Rough figures, taken from calculations and perturbed at random

approximate HSE06 run on monoclinic HfO2 [P21/c], N on O's site next to Ta on Hf's site (remark: the host may rearrange around N_O–Ta_Hf(+5)) finished: trap depth Ec − Et (5+/3+) = 4.87 eV
approximate HSE06 run on 4H-carborundum, complex of vanadium at the silicon position and a carbon-site vacancy finished: binding energy Eb (vanadium_{Si}^{0} + V_{C}^{0} → (vanadium_{Si}-V_{C})^{0}, positive if bound) = 1.74 eV